Machine-learning estimates, not calculations

Within ML-predicted DFT-r2SCAN, interstitial Co diffusion in 4H-SiC (1- charge state) is found to have a migration barrier of 1.89 eV.
Mn migration by the interstitial mechanism in ZrO2 [P42/nmc] (tetragonal, charge +2) was studied in ML-predicted DFT-HSE06, where its migration barrier equals 2.2 eV.